Output of a DFT surrogate for known or invented materials (not calculations)

amorphous La58P26Al16 oxide / ML-r²SCAN with HSE06's shift (remark: a learned potential made the glass; this method failed a lab check) / estimated band gap energy by the Tauc method 5.97 eV
amorphous Ta52W24Sb24 oxide / ML-r²SCAN with HSE06's shift (remark: a learned potential made the glass; this method failed a lab check) / estimated band gap energy by the Tauc method 4.21 eV
amorphous (ZrO2)0.513(Al2O3)0.23(HfO2)0.171(In2O3)0.086 / ML-r²SCAN with HSE06's shift (remark: a learned potential made the glass; this method failed a lab check) / estimated band gap energy by the Tauc method 5.07 eV
amorphous (SrO)0.773(B2O3)0.19(Li2O)0.037 / ML-r²SCAN with HSE06's shift (remark: a learned potential made the glass; this method failed a lab check) / estimated band gap energy by the Tauc method 4.96 eV